Machine-learning estimates, not calculations

We ran surrogate r2SCAN+rVV10 on Ag3PSe4 (010) with a ZrTe5 (010) overlayer (remark: this method failed a lab check: work of separation) and found that its work of separation is 0.3 J/m². We ran surrogate r2SCAN+rVV10 on HfH2 (112) with a Cu15Si4 (100) overlayer and found that its work of separation is 2.6 J/m². We ran surrogate r2SCAN+rVV10 on ScB2 (11-20) with a NbGa3 (112) overlayer and found that its work of separation is 3.4 J/m². When R-3c Ti2O3(01-12) on Fm-3m MgS(100) is calculated with surrogate r2SCAN+rVV10 (remark: this method failed a lab check: work of separation), the work of separation is 1.8 J/m². When LuPd (100) with a FePt (100) overlayer is calculated with surrogate r2SCAN+rVV10, the work of separation is 4.2 J/m². We ran surrogate r2SCAN+rVV10 on the WSi-terminated W5Si3 (110) (W5Si3 structure)–Zn (0001) interface (remark: this method has passed no lab check, and failed one on pairs that react) and found that its work of separation is 3.1 J/m². When SrCuAs (10-10) with a Nb4O5 (101) overlayer is calculated with surrogate r2SCAN+rVV10 (remark: this method failed a lab check: work of separation), the work of separation is 1.5 J/m². We ran surrogate r2SCAN+rVV10 on VIr3 (110) with a LaMg3 (110) overlayer and found that its work of separation is 4 J/m². We ran surrogate r2SCAN+rVV10 on the AlF3 (11−20) (rhombohedral trifluoride structure)–CuAu (101) interface (remark: this method failed a lab check: a work of adhesion's change between two substrates) and found that its work of separation is 0.3 J/m². When CoGa3 (100) with a Pt (100) overlayer is calculated with surrogate r2SCAN+rVV10, the work of separation is 4.4 J/m². We ran surrogate r2SCAN+rVV10 on P63/mmc Nb2AlC(0001) on I-42d CuAlS2(103) (remark: this method failed a lab check: work of separation) and found that its work of separation is 3 J/m². When C2/m Pt3Si(10-1) on F-43m GaAs(110) is calculated with surrogate r2SCAN+rVV10 (remark: this method failed a lab check: work of separation), the work of separation is 1.8 J/m².